{"formula": "bilayer ScOBr", "xc": "ML-r2SCAN+rVV10", "remark": "this method failed a lab check", "work of separation [J/m²]": 0.213}